Provenance: each value below was estimated by a machine-learned model emulating the named method, and none was calculated or measured. Some random noise has been added.

As for a pair made of a Zr interstitial defect and an Y substitutional in diamond-cubic germanium, the pair binding energy (neutral pair from neutral constituents, energy released on pairing) with estimated HSE comes out at about 1.7 eV.
We consider interstitial Mo sitting between the Ru2Si film and the SiGe(110) surface (remark: an idealized interface), for which the estimated r²SCAN segregation energy (negative when the best interface site is more stable than a site inside the semiconductor) is about -1.5 eV.
The estimated r²SCAN result for the interfacial segregation energy (energy at the preferred interface site, taking the semiconductor interior as zero) of substitutional Se at the plane of contact between RhGe and Ge(100) (remark: an idealized interface) is -2.5 eV.
Our estimated r²SCAN estimate of the interfacial segregation energy for an interface between Mo and Si(100) containing Ta at an interstitial site (remark: an idealized interface) is about -2.3 eV.
Result for phosphorus on the hafnium site adjacent to the hafnium vacancy in monoclinic hafnium dioxide (P21/c), estimated HSE level, binding energy for neutral defects (positive means attraction): 5.61 eV.
What does estimated r²SCAN give for the work of separation of the Cu(111)/Sr2TiO4(001) stack with F at 13.3 atoms per nm² between the layers (remark: not checked against measurements)? 1.3 J m-2.
Property: interfacial dopant segregation energy; system: an interstitial S atom at the Si(110) face beneath a layer of CoSi (remark: an idealized interface); estimated r²SCAN value: -2.15 eV.
For Ag on La's site next to S on O's site in rhombohedral LaAlO3 (R-3c), we find the estimated HSE binding energy for neutral pair from neutral constituents (positive = bound) to be 1.16 eV.
Our estimated r2SCAN+rVV10 estimate of the relaxed work of separation for the Cu(111)-on-Sc-terminated ScB2(0001) interface carrying a sheet density of 2.6e14 F atoms per cm² (remark: this method has passed no lab check, and failed one on pairs that react) is 2.34 J m-2.
Turning to the Pd_i defect at the Nb3Ge/Si(100) interface (remark: an idealized interface), the estimated r²SCAN dopant segregation energy (positive if the dopant prefers the semiconductor interior to every interface site) amounts to -1.70 eV.
The entry for an overlayer of CuZn(110) on Zr-terminated Zr2SnC(0001) with 13.3 atoms of B per square nanometre at the buried interface (remark: not checked against measurements) records the estimated r²SCAN work of separation (relaxed, with the impurity staying on whichever surface gives the lower energy) as 3.5 J m-2.
Within estimated HSE, the binding energy (isolated defects minus complex) for neutral defects for As on F's site next to Cd on Ca's site in CaF2 (Fm-3m) comes to about 1.1 eV.
Using estimated r²SCAN, we find that the relaxed work of separation (cost per unit area of detaching the film, with the impurity on the more favourable face) for a film of Ga(010) on NaF(001) with a sheet density of 1.3e15 Cr atoms per cm² at the interface (remark: not checked against measurements) is 0.6 J m-2.
